Machine-learning estimates, not calculations

surrogate r²SCAN+rVV10 run on orthorhombic ZrSi2(010) deposited on cubic K(100) finished: work of separation per unit area = 1.27 J m-2
surrogate r²SCAN+rVV10 run on Pm-3m NdCd(111) on Pn-3m SiC2N4(111) (remark: this method failed a lab check: work of separation) finished: work of separation per unit area = 1.69 J m-2